Estimates, from a fitted model

For each compound: ML-estimated static dielectric constant; ML-estimated forbidden gap [electron volts]; ML-estimated θ_D [K]; ML-estimated highest Raman-active frequency [cm⁻¹]; ML-estimated average atomic volume [Å³]
NbNdO₆Ti: 35 3.54 467 857 12.72
BaBrCl: 8 6.85 197 174 31.3
Ba₂DyTa₀.₇₅Nb₀.₂₅Ce₀.₀₁₈O₆.₀₄: 37 3.99 415 830 15.16
O₁₁Se₃SiZn₃: 8 4.86 337 930 13.44
Y2TiO5: 15 4.01 521 793 13.71
BaGeO₅Sn: 12 3.98 378 871 14.57
NO₃Sr₂V (space group Pnma): 15 2.08 386 957 14.96
Y₀.₉₁VBi₀.₀₉O₄: 12 3.44 449 891 13.48
selenium hexafluoride (SeF₆): 3.6 6.77 152 836 14.77
Pb₀.₉₂Sr₀.₀₈Te₀.₅₅O₀.₃₅S₀.₁: 69 0.80 154 404 28.2
SmIrO3: 14 1.57 364 636 11.98
BaCuGaLaO₅: 19 2.03 399 693 13.34
Ca6Mg3Si2W3O22: 17 3.95 464 1003 12.10
Rb2H4WCl4O4: 5.9 3.97 169 2652 18.49
AgV₀.₈₃Nb₀.₁₇O₃: 15 2.13 270 928 13.24
B₃Cd₄PrS₁₀: 12 2.66 241 865 21.1